Surrogate-model predictions

crystal  theory  remark  work of separation [J/m^2]
FeB-type zirconium monogermanide (010) grown on c-BN(100)  estimated r2SCAN+rVV10  this method failed a lab check: work of separation  2.6